ML estimates for possibly hypothetical materials:

## Zr(10-11) (P6₃/mmc)/ScNiSb(110) (F-43m) interface
ML-r2SCAN+rVV10 with HSE06 band edges results
remark: this method failed a lab check
barrier height Φ_Bn: 0.21 eV

## a-Fe₀.₉Ti₀.₁O₁.₅₅/4H-SiC interface
ML-r2SCAN with hybrid band edges results
remark: a learned potential made the glass; this method failed a lab check
CBM of the insulator relative to the semiconductor: -0.03 eV

## In₂NiSc₃Al₂ (P3m1)
ML-r2SCAN results
enthalpy of formation: -0.55 eV atom⁻¹

## TiAlGe (Cmcm)
ML-PBEsol results
bulk modulus B: 121 GPa

## NiMnPtS₃ (P2₁/m)
ML-r2SCAN+rVV10 results
remark: without LO-TO splitting
highest optical phonon frequency at Γ: 379 cm^-1

## Hf₂Co₃Pt₃ (R3)
ML-r2SCAN results
modulus of rigidity (G): 83 GPa

## Ge₆W₈Mo₃As₆Po₆Se₂S₁₄ (P3), temperature: 300
ML-r2SCAN+rVV10 results
isotope-pure κ_ph at room temperature, averaged over directions (BTE, r2SCAN): 28.2 W m⁻¹ K⁻¹

## RbCuF₄ (C2/c)
ML-r2SCAN+rVV10 results
enthalpy of formation: -2.21 eV atom⁻¹

## BS (R-3m), bismuth dopant on a sulfur site
ML-HSE06 results
remark: further charges may be stable
(+/0) CTL above the VBM: 0.49 eV

## NiAl(110) contact to 1L MoSe₂
ML-r2SCAN+rVV10 results
W_ad (unrelaxed): 0.74 J/m^2

## Er2InTe (R-3m)
ML-HSE06 results
remark: 4f levels left out
predicted bandgap energy: 0.00 eV

## CsMg3ZnP3 (Pmm2), (013) surface
ML-r2SCAN results
ionization potential (IP): 3.74 eV

## Au(111) on SrO-ended SrTiO3(001) (cubic perovskite structure)
ML-r2SCAN+rVV10 with HSE06 band edges results
barrier height Φ_Bn: 2.28 eV

## Te5I8Br12O5 (I4/m)
ML-HSE06 results
predicted bandgap energy: 1.90 eV

## junction between GaAs and MgS₁₋ₓSeₓ (x = 0.1875), pseudomorphic on AlAs₀.₆₂₅Sb₀.₃₇₅(001)
ML-HSE06 + SOC results
remark: this method failed a lab check
VBM of the first layer relative to the second layer: 2.27 eV

## P63mc InN(11-20) on P63/mmc CuAlO2(10-10)
ML-r2SCAN+rVV10 with HSE06 band edges results
VBM of the film relative to the substrate: 0.08 eV